an ML model of the study of a defect (r²SCAN, against HSE06's band edges, with one trapped carrier's self-interaction removed) predicts that Tc on Al's site in KAlO2 (Pbca) (remark: further charges may be stable) has an E_form (mid-gap Fermi level, growth conditions favoring the defect) of 1.28 eV.
ML-r²SCAN with HSE06 band edges gives antimony on the tin site in ordered MgSn0.5Si0.5P2 (I-4, tetragonal) (at the chemical potential limit most favorable to the defect) (remark: further charges may be stable) a midgap formation energy of 0.98 eV.
ML-r²SCAN with HSE06 band edges predicts that interstitial H in Sn2O(SO4) (P-421c) (in the growth that favours it most) (remark: further charges may be stable) has a midgap formation energy of 1.45 eV.
ML-r²SCAN with HSE06 band edges gives phosphorus on the chromium site in Cr2BaS4 (P2_1/c, monoclinic) (at the chemical potential limit most favorable to the defect) (remark: further charges may be stable) a midgap formation energy of 1.29 eV.